Estimates, from a fitted model

For each compound: ML-estimated Debye temperature [K]; ML-estimated enthalpy of formation [eV/atom]; ML-estimated thermal conductivity [W m⁻¹ K⁻¹]
Ir6CW6 350 -0.23 17
BPdCN 420 -0.14 25
TbB₂C 610 -0.59 31
Nd3Pd4Si4 290 -0.97 9
Sb₂₃Mo₉Pb 270 -0.09 3.8
RbCr3S5 330 -1.05 2.0
Sr₄Zr₃TiO₁₂ 530 -3.59 3.5
Ho₀.₅Tm₀.₅ 190 -0.08 11